# A fitted model's guesses (not calculations)

ML-DFT (r2SCAN) run on Ca4TiN4 [P-1] (remark: without LO-TO splitting) finished: highest-frequency Γ mode without LO–TO splitting = 720 1/cm
ML-r2SCAN+U run on RbNa2CaFe2(PO4)3 [C2/c, no. 15] (remark: without LO-TO splitting) finished: highest-frequency Γ mode without LO–TO splitting = 1135 1/cm